| formula | space group | method | remark | result |
|---|---|---|---|---|
| HfMg4 (100) | I4/m | ML-r2SCAN | - | vacuum work function 3.55 eV |
| Zr3Fe2Sn3 | Cmcm | ML-r2SCAN | - | formation enthalpy -0.32 eV per atom |
| Al3PbCN3 (010) | Pm | ML-r2SCAN | - | valence band maximum below the vacuum level 4.85 eV |
| Ba6Au5Bi | Immm | ML-r2SCAN | - | formation enthalpy -0.82 eV per atom |
| a-Ge32As16Se52 (at.%) | - | an ML model of a learned potential | - | density ρ 4.38 g cm⁻³ |
| ErSb/4H-SiC(000-1) stack | - | ML-r2SCAN | - | interfacial energy γ 1.86 J/m2 |
| a-Al2O3–SiO2–SrO (43.9 mol% Al2O3, 30.2 mol% SiO2, 25.9 mol% SrO) | - | ML-r2SCAN | a learned potential made the glass | formation energy per atom -3.15 eV per atom |
| CdSeO3 in bilayer form | - | ML-r2SCAN+rVV10 | this method failed a lab check | work of separation W_sep 0.396 J/m2 |
| ZrGa2/GaN(000-1) stack | - | ML-r2SCAN | - | interfacial energy γ 0.97 J/m2 |
| P63mc BeO(10-10) on P-31m SrSb2O6(11-20) | - | ML-r2SCAN+rVV10 with HSE06 band edges | - | barrier height for holes going from BeO to SrSb2O6 0.40 eV |
| SrCu2TiS4 (010) | I222 | ML-r2SCAN+rVV10 | - | surface energy γ 0.40 J/m2 |
| interface of In0.5625Al0.1875Ga0.25P with GaAs0.75P0.25 grown on Ge(110) | - | ML-HSE06 with spin–orbit coupling | this method failed a lab check | barrier height for electrons going from In0.5625Al0.1875Ga0.25P to GaAs0.75P0.25 -0.15 eV |